* PdCrAu (Cm): ML-r2SCAN plasma frequency 3.3 eV
* Zr2SnC (P6_3/mmc, no. 194): ML-r2SCAN+rVV10 plasma frequency 4.9 eV
* RuRh4Pt4 (I4/mmm, no. 139): ML-r2SCAN plasma frequency 6.5 eV
* Mg3SiPt7 (Pnma, no. 62): ML-r2SCAN, from the Fermi surface mean plasma frequency 3.4 eV
* SrMg4Si2 (P42/mnm): ML-r2SCAN plasma frequency 3.0 eV
* Hf2Si21Ir15 (P6_3/mmc, no. 194): ML-r2SCAN plasma frequency 2.8 eV
* Sc3Zn2Ge4 (C2/m): ML-r2SCAN plasma frequency 3.1 eV
* MgCaGa (F-43m, no. 216): ML-r2SCAN plasma frequency 4.7 eV
* CaPdBi2 (P4/nmm, no. 129): ML-r2SCAN plasma frequency 5.1 eV
* Ca3Au4Ga4 (Immm, no. 71): ML-r2SCAN plasma frequency 4.7 eV
* La2VInN2 (R-3m, no. 166): ML-r2SCAN+rVV10 plasma frequency 2.7 eV
* BaCaMgCu (F-43m): ML-r2SCAN plasma frequency 3.9 eV
* ScGa2 (P6/mmm, no. 191): ML-r2SCAN, from the Fermi surface mean plasma frequency 5.2 eV
* Ti2TaAg2Mo4 (C2/m, no. 12): ML-r2SCAN plasma frequency 3.7 eV
* La2PdAg (P2_1/m, no. 11): ML-r2SCAN plasma frequency 3.7 eV
* CrNiRhPt (Pmmm, no. 47): ML-r2SCAN plasma frequency 5.6 eV
* Ta4CuSi (P-6, no. 174): ML-r2SCAN plasma frequency 2.8 eV
* Nb7S4N4 (Immm, no. 71): ML-r2SCAN plasma frequency 3.6 eV
* La4ZnIn (C2/m): ML-r2SCAN plasma frequency 2.9 eV
* Li5Si2 (R-3m, no. 166): ML-r2SCAN+rVV10 plasma frequency 4.0 eV
* TiTa2Zn (P4mm): ML-r2SCAN plasma frequency 4.3 eV
* Ca4La2Sb3Pd18 (R-3m, no. 166): ML-r2SCAN plasma frequency 2.8 eV
* Sr6PdAu5 (Cmmm): ML-r2SCAN plasma frequency 5.3 eV
* Ti4Cr2Si5 (Ibam, no. 72): ML-r2SCAN, from the Fermi surface mean plasma frequency 1.9 eV